Machine-learning estimates, not calculations

| formula | functional | remark | work of interfacial separation [J m-2] |
|---|---|---|---|
| HgPo(110)/tetragonal GeO₂(110) | ML-estimated r²SCAN+rVV10 | this method failed a lab check: work of separation | 0.7 |
| Nb₃Se₄(101̄0)/AcH₂(110) | ML-estimated r²SCAN+rVV10 | - | 1.3 |
| WSe₂(0001)/Mg₄Nb₂O₉(0001) | ML-estimated r²SCAN+rVV10 | - | 0.4 |
| Fd-3m YPt2(111) on Cmcm ScGe(001) | ML-estimated r²SCAN+rVV10 | - | 3 |